YCu₅ (101̄0)/AlNbO₄ (001) interface | ML-r2SCAN+rVV10 with HSE06 band edges (remark: this method failed a lab check) | Ec − EF at the interface 0.38 eV
P-62m TaN(10-10) on P63/mmc MoSe2(0001) | ML-r2SCAN+rVV10 with HSE06 band edges (remark: this method failed a lab check) | Ec − EF at the interface 0.43 eV